However they are worded, all statements below give machine-learned estimates of the named method's results, not calculations or measurements. Some random noise has been added.

[ML-predicted HSE06] The interstitial detachment energy (cost of moving the added interstitial far from the cluster, all species neutral) for the complex formed when the Nb interstitial joins a monovacancy with two As substituted in its first shell in Si is 2.7 eV.
Method: ML-predicted HSE06; property: sequential binding energy (energy with which the preformed neutral cluster holds one further neutral interstitial); structure: an interstitial B atom bound to the vacancy-dopant cluster Zn2V in Ge; value: 4.7 eV.
Q: What is the ML-predicted HSE06 interstitial-to-cluster binding energy for an extra W atom between lattice sites held at the dopant-decorated vacancy Se3V in Si (remark: all defects neutral)? A: 1.15 eV.
The ML-predicted HSE06 interstitial trapping energy (energy before capture minus energy after, neutral charge states throughout) for the complex formed when the Cu_i defect joins the Be2V cluster in silicon is about 2.8 eV.
For Mn at an interstitial site and a single Mn interstitial in adjacent positions in the Si (Fd-3m) lattice, the binding energy (neutral pair relative to its separate neutral parts, positive if bound) expected from ML-predicted HSE06 is 1.8 eV.
Entry for a pair of adjacent defects in Ge comprising substitutional Zr and Ni on a host lattice site: ML-predicted HSE06 pair dissociation energy (energy needed to split the neutral pair into isolated neutral defects) = 1.1 eV.
Result for Bi on the Si sublattice in the first coordination shell of a single Hf interstitial in Si (Fd-3m), ML-predicted HSE06 level, binding energy (separated minus paired, all defects neutral): about 0.9 eV.
If you need the pair binding energy for Hf on a host lattice site immediately neighbouring Sc at an interstitial site in silicon (remark: all defects neutral), ML-predicted HSE06 gives 1.1 eV.
For a single Ti interstitial held at the Te2V complex in Si, the neutral-interstitial binding energy at the ML-predicted HSE06 level of theory is about 1.7 eV.
The entry for a complex of one Ni atom in place of a host Ge atom and O occupying one Si site at nearest-neighbour separation in SiGe, ordered as zinc blende (the real alloy is random) records the ML-predicted HSE06 defect-pair binding energy (all species neutral, positive for attraction) as 1.8 eV.
When Sb substituting for Ge in the first coordination shell of S occupying one Si site in SiGe, ordered as zinc blende (the real alloy is random) is treated with ML-predicted HSE06, the neutral-pair binding energy (positive when the pair is more stable than its separate neutral parts) is 0.77 eV.
For a system consisting of silicon containing the Co_i defect attached to a vacancy whose nearest neighbours include one As, the ML-predicted HSE06 interstitial trapping energy (energy before capture minus energy after, neutral charge states throughout) is 3.9 eV.
In the ML-predicted HSE06 description of a defect pair in SiGe, ordered as zinc blende (the real alloy is random) with the As_Si substitutional defect next to one O atom in place of a host Si atom, the pair binding strength (energy by which the neutral pair lies below its separate neutral constituents) is about 0.41 eV.
For the interstitial binding energy (relative to the existing neutral cluster and a distant neutral interstitial, positive if bound) of the defect in germanium made by adding a single Fe interstitial to the Sn2V cluster, ML-predicted HSE06 yields about 2.59 eV.
The ML-predicted HSE06 result for the binding energy (separated minus paired, all defects neutral) of Fe substituting for Ge with interstitial Li as its nearest neighbour in germanium is about 1.4 eV.
Based on ML-predicted HSE06, the stepwise interstitial binding energy for the vacancy-dopant cluster Be2V in Ge after capturing an extra Pd atom between lattice sites (remark: all defects neutral) is estimated at 3.2 eV.
For the defect in Ge (Fd-3m) made by adding an extra Cr atom between lattice sites to the Sb3V cluster (remark: all defects neutral), we find the ML-predicted HSE06 interstitial trapping energy to be about 2.07 eV.
